Rough figures, taken from calculations and perturbed at random

Formula	Case	Theory	Binding energy (positive if they attract) (Fermi level at the host's own trapped hole's level) [eV]
m-HfO2	F–vacancy complex (F(O)–V(O))	approximate HSE06	-0.34